Machine-learning estimates for materials that may not exist (not first-principles results).

Calculations on AgGeAsH₃I₃ [Cc] with ML-HSE06 yield an estimated bandgap of 2.15 eV.
Calculations on Be3Zn6Cd2Ag4Ge5S20 [P-1] with ML-HSE06 with spin-orbit coupling yield an estimated bandgap of 2.45 eV.
Calculations on Mn₂VNi₄Ge₄MoP₄ [P4/mmm] with ML-HSE06 yield an estimated bandgap of 0.00 eV.
Calculations on CaAl2P2 [P-4] with ML-DD-r2SCANH with spin-orbit coupling yield an estimated bandgap of 1.05 eV.
With ML-HSE06, we obtain for Sr₂BiFeSe₅ [Pnma] an estimated bandgap of 1.83 eV.
With ML-HSE06, we obtain for C₁₁H₈AuCl₂N [I4̄2d] an estimated bandgap of 3.14 eV.
Calculations on YAuOS [P21] with ML-HSE06 yield an estimated bandgap of 2.88 eV.
Calculations on In₄HfSe₈ [R3m] with ML-HSE06 with spin-orbit coupling yield an estimated bandgap of 0.90 eV.
With ML-HSE06, we obtain for InZr3N5 [P2/m] an estimated bandgap of 1.69 eV.
Calculations on CuSi2InP4 [I-42m] with ML-evGW0 yield an estimated bandgap of 1.12 eV.
Calculations on UNiC₂ [P4/nmm] with ML-HSE06 yield an estimated bandgap of 0.00 eV.
Calculations on Lu₂Mo₃S₁₂ [P4̄2₁m] with ML-HSE06 yield an estimated bandgap of 1.88 eV.
Calculations on NdDy₃S₆ [C222] with ML-HSE06 (remark: 4f levels left out) yield an estimated bandgap of 1.79 eV.
With ML-HSE06, we obtain for HgGaAsBr₂ [Fddd] an estimated bandgap of 2.30 eV.
Calculations on Ba2Sr3Hf5O15 [Pm-3m] with ML-G0W0 with spin-orbit coupling yield an estimated bandgap of 5.82 eV.
Calculations on Pu₃BaCe₂O₆ [C2/m] with ML-HSE06 yield an estimated bandgap of 0.00 eV.
With ML-HSE06, we obtain for CsZnP [Cmce] an estimated bandgap of 1.68 eV.
With ML-DD-r2SCANH with spin-orbit coupling, we obtain for PbSn₂S₆ [P4₂/mnm] an estimated bandgap of 1.04 eV.
With ML-HSE06, we obtain for N₄H₁₀Cl₄TaS₂ [P6₃] an estimated bandgap of 2.21 eV.
With ML-HSE06, we obtain for Cs₃PbHg₂F₉ [P3̄m1] an estimated bandgap of 2.55 eV.
With ML-HSE06, we obtain for Hf₂₉TiO₃₂N₁₈ [Cm] an estimated bandgap of 1.86 eV.
With ML-HSE06, we obtain for Na₂Hg₂ErTe₄ [C2/m] (remark: 4f levels left out) an estimated bandgap of 0.55 eV.
Calculations on SrCd₂I₆ [P3̄1m] with ML-HSE06 yield an estimated bandgap of 3.51 eV.
Calculations on Cs2Na5O2Br3 [I4/mmm] with ML-HSE06 yield an estimated bandgap of 3.08 eV.